Estimates, from a fitted model

For each compound: ML-estimated atomic volume Ω [Å³]; ML-estimated bulk modulus [GPa]; ML-estimated Debye temperature Θ_D [kelvin]; ML-estimated thermal expansion coefficient [ppm/K]; ML-estimated formation enthalpy [eV/atom]
CrGaPd2, 14.43, 145, 252, 15, -0.46
DyCuTeO [P4/nmm, tetragonal], 18.50, 82, 236, 14, -2.00
Sr2GaFe2, 26.4, 38.8, 210, 18, -0.09
BaFe2P2O8, 12.71, 65, 418, 11, -2.51
Ba2MnO2Ca2Te2 [I4/mmm, tetragonal], 25.5, 47.2, 204, 16, -2.24
Fe3Mo2H12C4N2O10, 10.03, 38.4, 378, 16, -0.94
CuBiO3, 13.21, 54, 274, 12, -0.97
CoICs2O2, 30.8, 20.0, 145, 25, -1.53
Sr2Sm2Hg2S7, 24.6, 54, 224, 12, -1.72
LiTbCdS3, 21.9, 53, 265, 12, -1.61
TmCdB, 17.20, 105, 336, 10, -0.48
Ge2IrY, 18.68, 131, 263, 11, -0.82
KYbTe2, 34.1, 33.1, 160, 21, -1.50
Ir2C3I4O3, 25.7, 16.5, 140, 21, -0.49
Sr3NaIr2O9, 13.05, 114, 340, 13, -1.98
Ti0.885Sc0.009Cr0.103O0.0018, 16.94, 107, 352, 10, -0.01
Ta3O6As, 13.11, 167, 368, 6.0, -2.64
Mg6N5, 11.83, 117, 711, 12, -0.80
CdTi5N10H4, 10.13, 134, 518, 9, -0.84
BaHgSeO3F3, 15.85, 48.0, 222, 21, -2.01
K3.88Rb0.12Mo5H4Se2O23, 14.35, 28.8, 273, 30, -1.75
Ag3ISe [R3, rhombohedral], 24.2, 43.2, 136, 22, -0.19
Ce3RuI3, 34.7, 28.0, 134, 21, -1.22
Mg4V3H18S22N2O6, 15.95, 18.9, 276, 20, -0.78